Estimates, from a fitted model

Columns: ML-estimated cell parameter a [Å]; ML-estimated bulk modulus [GPa]; ML-estimated highest phonon frequency [cm^-1]; ML-estimated Debye temperature [K]
cubic RuBiFe2 (F-43m) is 6.4 134 233 246
cubic Rh2SnZn (Fm-3m) is 5.43 181 223 330
tetragonal Sn2CoCa (P4/nmm) is 5.55 69 249 269
tetragonal FeLiBaF6 (P4_2/mnm) is 5.96 48.7 612 332
GaSi2 (I4/mmm) is 3.98 80 385 406
cubic antiperovskite Sr3PN is 5.04 56 330 330
cubic Cu0.53Mg0.486Cd0.054Cr2.05Te4 (Fd-3m) is 11.7 58 274 203
SmFe0.5Ru0.5AsO0.76F0.24 (P4/nmm) is 4.01 107 486 303